# Learned estimates of DFT results for known or invented materials

single-layer ZrNCl supported on Nb(110) by ML-r²SCAN+rVV10 with HSE06 band edges (remark: this method failed a lab check) => Schottky barrier Φn -0.2 eV
single-layer HfS2 supported on HfSiS by ML-r²SCAN+rVV10 with HSE06 band edges (remark: this method failed a lab check) => Schottky barrier Φn 0.3 eV
monolayer MoSi2N4 on Tl(0001) by ML-r²SCAN+rVV10 with HSE06 band edges (remark: this method failed a lab check) => Schottky barrier Φn 0.0 eV
single-layer MoSe2 supported on Ir(100) by ML-r²SCAN+rVV10 with HSE06 band edges (remark: this method failed a lab check) => Schottky barrier Φn 0.9 eV
single-layer ZrNCl supported on Tl(0001) by ML-r²SCAN+rVV10 with HSE06 band edges (remark: this method failed a lab check) => Schottky barrier Φn 0.1 eV
single-layer antimonene supported on Nb2CS2 by ML-r²SCAN+rVV10 with HSE06 band edges (remark: this method failed a lab check) => Schottky barrier Φn 1.6 eV
single-layer SnS2 supported on HfTe2 by ML-r²SCAN+rVV10 with HSE06 band edges (remark: this method failed a lab check) => Schottky barrier Φn 0.3 eV
monolayer SnS2 on Sb(01-12) by ML-r²SCAN+rVV10 with HSE06 band edges (remark: this method failed a lab check) => Schottky barrier Φn 0.2 eV